Machine-learning estimates, not calculations

## alpha-Al2O3 (space group R-3c), Ag on Al's site next to Se on O's site
ML-HSE results
E_bind (energy cost of separating the pair) for Ag_Al⁻¹ + Se_O⁰ → (Ag_Al–Se_O)⁻¹: 1.57 eV

## hafnia (space group Pca2₁), complex of an interstitial N atom and a Si-for-O substitution (Nᵢ–Si_O)
ML-predicted HSE results
E_bind (energy cost of separating the pair) for Si_O⁺⁴ + Nᵢ⁺¹ → (Si_O–Nᵢ)⁺⁵: 2.72 eV

## bixbyite In2O3 (space group Ia-3), Si on In's site next to Ti on In's site
ML-estimated HSE results
E_bind (energy cost of separating the pair) for Fermi level at the conduction band minimum: -0.03 eV

## aluminum nitride, complex of a W-for-Al substitution and a Ca-for-Al substitution (W_Al–Ca_Al)
surrogate HSE results
E_bind (energy cost of separating the pair) for Fermi level at the conduction band minimum: -0.4 eV

## zinc(II) oxide, complex of a S-for-O substitution and a N-for-O substitution (S_O–N_O)
ML-estimated HSE results
E_bind (energy cost of separating the pair) for Fermi level at the conduction band minimum: -0.02 eV

## indium(III) phosphide, complex of a W-for-In substitution and a Mo-for-In substitution (W_In–Mo_In)
ML-estimated HSE results
E_bind (energy cost of separating the pair) for Mo_In⁰ + W_In⁺¹ → (Mo_In–W_In)⁺¹: 0.42 eV

## gallium(III) nitride, complex of a Ga interstitial and a Cl-for-N substitution (Gaᵢ–Cl_N)
ML-predicted HSE results
E_bind (energy cost of separating the pair) for Cl_N⁰ + Gaᵢ⁺¹ → (Cl_N–Gaᵢ)⁺¹: 0.62 eV

## 4H-SiC (space group P63mc), Ge on C's site next to P on Si's site
surrogate HSE results
E_bind (energy cost of separating the pair) for neutral pair from neutral constituents: 0.46 eV

## CuAu-I ordered GaInAs₂ (space group P4̄m2), complex of an interstitial Cr atom and an Y-for-Ga substitution (Crᵢ–Y_Ga), ordered alloy structure
ML-estimated HSE results
E_bind (energy cost of separating the pair) for neutral pair from neutral constituents: 0.18 eV

## monoclinic zirconium dioxide, complex of an interstitial Na atom and an interstitial F atom (Naᵢ–Fᵢ)
estimated HSE results
E_bind (energy cost of separating the pair) for Fᵢ⁰ + Naᵢ⁺¹ → (Fᵢ–Naᵢ)⁺¹: 0.45 eV

## low quartz (silicon dioxide), complex of an interstitial Li atom and a Zn-for-Si substitution (Liᵢ–Zn_Si)
ML-predicted HSE results
E_bind (energy cost of separating the pair) for Zn_Si⁻² + Liᵢ⁺¹ → (Zn_Si–Liᵢ)⁻¹: 2.82 eV

## cubic diamond (carbon), complex of a C interstitial and a substitutional O impurity (Cᵢ–O_C)
ML-predicted HSE results
E_bind (energy cost of separating the pair) for neutral pair from neutral constituents: 5.34 eV

## magnesia, complex of an interstitial Cr atom and a F-for-O substitution (Crᵢ–F_O)
ML-predicted HSE results
E_bind (energy cost of separating the pair) for F_O⁺¹ + Crᵢ⁰ → (F_O–Crᵢ)⁺¹: 0.41 eV

## germanium, complex of an interstitial Cu atom and a substitutional Te impurity (Cuᵢ–Te_Ge)
ML-estimated HSE results
E_bind (energy cost of separating the pair) for Te_Ge⁺² + Cuᵢ⁺¹ + 2 e⁻ → (Te_Ge–Cuᵢ)⁺¹: 0.01 eV

## silicon, complex of an interstitial Fe atom and an interstitial Cr atom (Feᵢ–Crᵢ)
ML-predicted HSE results
E_bind (energy cost of separating the pair) for Crᵢ⁰ + Feᵢ⁰ → (Crᵢ–Feᵢ)⁰: 0.56 eV

## zinc-blende GaAs (space group F-43m), Ba on Ga's site next to Sc on Ga's site
estimated HSE results
E_bind (energy cost of separating the pair) for Ba_Ga⁻¹ + Sc_Ga⁰ → (Ba_Ga–Sc_Ga)⁻¹: 0.05 eV